All results below come from a machine-learned surrogate that estimates what the named method would give; none is a calculation or measurement. Some random noise has been added.

What does surrogate HSE06 give for the neutral-pair binding energy of Sc2O3 containing an extra B atom between lattice sites and the Nb interstitial as nearest neighbours? 1.3 eV.
In this work, the pairwise binding energy for Li occupying one La site next to interstitial Hf in hexagonal La2O3 (remark: all defects neutral) at the surrogate HSE06 level is about 7.36 eV.
The surrogate HSE06 binding energy (separated minus paired, all defects neutral) for a pair of adjacent defects in rhombohedral LaAlO3 comprising the Y_Al substitutional defect and substitutional As on the O site is about -0.7 eV.
Using surrogate HSE06, we find that the binding energy (separated minus paired, all defects neutral) for a single Mn interstitial immediately neighbouring the Co_La substitutional defect in hexagonal La2O3 is about 2.8 eV.
Method: surrogate HSE06; property: pair dissociation energy (energy needed to split the neutral pair into isolated neutral defects); structure: one Hf atom in an interstitial position and the B vacancy side by side in BN (P63/mmc); value: 10.4 eV.
If surrogate HSE06 is used for a defect pair in ZnTe with substitutional Pt on the Zn site next to one Na atom in an interstitial position, the resulting association energy (energy released on pairing, with all species neutral) is 1.0 eV.
Here the pair binding energy for the product of the Zn_i defect falling into a vacancy left by a missing O atom in ZrSiO4 (remark: all defects neutral) is given by surrogate HSE06 as 3.09 eV.
The surrogate HSE06 number for the defect-defect binding energy of the defect formed when a single Ga vacancy captures Mo at an interstitial site in GaSb (remark: all defects neutral) is about 2.2 eV.
The surrogate HSE06 data give the binding energy (energy released when two neutral defects form a neutral pair) for zinc-blende GaP with the B interstitial sitting right next to F substituting for P as about 3.1 eV.
For reference, the surrogate HSE06 neutral complex binding energy for W on the Si sublattice and the P-on-C substitution on neighbouring sites in 4H-SiC is 2.4 eV.
The surrogate HSE06 result for the pairing energy (isolated neutral defects minus neutral pair, positive if bound) of the nearest-neighbour configuration of the Ti interstitial and Mo substituting for Ca in CaF2 is 2.89 eV.
The neutral binding energy (referenced to the two isolated neutral defects, positive if pairing is favoured) that surrogate HSE06 assigns to the nearest-neighbour pair of substitutional Sb on the S site and an extra Fe atom on the monolayer in monolayer WS2 is about 1.70 eV.
The short answer is that the surrogate HSE06 pairwise binding energy for the 1NN complex of a vacancy left by a missing Se atom with substitutional N on the Se site in monolayer MoSe2 (remark: all defects neutral) is 2.1 eV.
